Estimated by a model fitted to DFT

| compound | space group | case | functional | result |
|---|---|---|---|---|
| baddeleyite-type HfO₂ | - | hydrogen interstitial neighboring arsenic on the oxygen site (Hᵢ–As_O) | estimated hybrid DFT (HSE06) | binding energy of the complex (> 0 is attractive) for (As_O-Hᵢ)× from As_O′ + Hᵢ• 0.95 eV |
| diamond cubic Si | Fd3̄m | vanadium interstitial neighboring a substitutional zinc atom | surrogate hybrid DFT (HSE06) | binding energy of the complex (> 0 is attractive) for Fermi level in the middle of the gap 1.96 eV |
| CuAu-I ordered InGaAs2 | P-4m2 | Mg on In's site next to a vacancy of In, an ordered alloy | ML-predicted hybrid DFT (HSE06) | binding energy of the complex (> 0 is attractive) for (Mg_In-V_In)′′ from Mg_In′ + V_In′ -0.13 eV |
| hexagonal GaN | - | lanthanum on the gallium site neighboring calcium on the gallium site (LaGa–CaGa) | surrogate hybrid DFT (HSE06) | binding energy of the complex (> 0 is attractive) for (Ca_Ga-La_Ga)× from Ca_Ga× + La_Ga× 0.22 eV |